Machine-learning estimates, not calculations

With ML-estimated HSE06, we obtain for a complex of an interstitial Li atom and an empty O lattice site at nearest-neighbour separation in monoclinic HfO2 a binding energy (positive if they attract) (v_O(-1) + Li_i(0) → v_O–Li_i(-1)) of 1.51 eV.
Calculations on a complex of one Ag atom in place of a host Ge atom and a single O atom replacing Ge at nearest-neighbour separation in germanium with surrogate HSE06 yield a complex binding energy with E_F at the conduction band's bottom of 1.56 eV.